an ML model of a dielectric-dependent hybrid + spin-orbit coupling gives the β-Ga2O3/β-Al1.5In0.5O3 interface, (010) orientation, at the in-plane lattice constant of β-In0.25Ga1.75O3 (remark: this method failed a lab check) a ΔEv (first layer relative to the second layer) of 0.26 eV.
an ML model of a dielectric-dependent hybrid + spin-orbit coupling predicts that the β-Al0.25Ga1.75O3/β-Ga2O3 interface, (−201) orientation, at the in-plane lattice constant of β-Al0.5Ga1.5O3 (remark: this method failed a lab check) has a ΔEv (first layer relative to the second layer) of -0.03 eV.